Compound  Theory  Remark  Electron barrier [eV]
Yb/GaN(0001)  ML-r2SCAN with HSE06 band edges  this method failed a lab check  0.78